Estimates, from a fitted model

compound | ML-estimated band gap [eV]
AgC$_{4}$P$_{3}$ | 2.84
Dy$_{4}$S$_{3.4}$Se$_{0.6}$O$_{3}$ | 2.30
YbMn$_{2}$Bi$_{2}$ (P$\bar{3}$m1) | 0.18
VHO3 (Pbcm) | 2.91
C$_{18}$K$_{14}$Sb$_{2}$O$_{2}$S$_{2}$ | 2.76
Zr$_{3}$AlGaO$_{9}$ | 5.38
NdP3(PbO4)3 | 4.32
SiS$_{0.55}$Se$_{0.45}$ | 1.52
La$_{2}$Mn$_{2}$O$_{7}$ (Fd$\bar{3}$m) | 1.66
Na2Pt(BrO3)6 | 2.84
As$_{2}$SiS$_{2}$ | 1.86
Pr$_{4}$Ge$_{3}$S$_{6}$O$_{6}$ | 3.50
TlOH | 2.74
CaSiAg$_{2}$O$_{4}$ | 2.76
Ba$_{2}$NF | 1.93
In$_{0.9}$Bi$_{0.1}$Ag$_{1.75}$Sb$_{5.75}$Se$_{11}$ | 0.90
Y1.99La0.01O3 | 5.70
Ba$_{2}$CdS$_{5}$ | 2.57
CsSb3Se2O12 | 3.84
Ga$_{0.09}$In$_{0.91}$Sb | 0.24
Sr$_{2}$MgMoS$_{6}$ | 1.41
Rb2PdC4S4N4 | 2.78
CdS$_{0.2}$Te$_{0.8}$ (F$\bar{4}$3m) | 1.48
MnGaO3 | 1.83
AgRbSe | 1.41
Al$_{3}$K$_{2}$PbSe$_{9}$Tl$_{5}$ | 1.71
K$_{3}$NaGe$_{3}$Se$_{8}$ | 2.29
Ni0.95Co0.05Cl2 | 3.39
Na0.1Ag0.9AlSe2 | 2.59
Ga$_{0.81}$In$_{0.19}$P$_{0.173}$Sb$_{0.827}$ | 0.71
CdIn$_{4}$As$_{4}$S | 0.59
Zn9.6Cd2.4Ge17B8S58 | 3.11